# Values estimated by a neural network for possibly hypothetical materials

Compound & Space group & System & Method & Result \\
\hline
UB$_{3}$H$_{12}$ & Fm$\bar{3}$c & - & ML-r2SCAN meta-GGA & average electron effective mass 1.6 mₑ \\
In$_{4}$Y$_{5}$ & Pnma & point defect V$_\text{In}^{0}$, indium chemical potential at its upper limit & ML-r2SCAN meta-GGA & formation energy E$_{f}$ 2.1 eV \\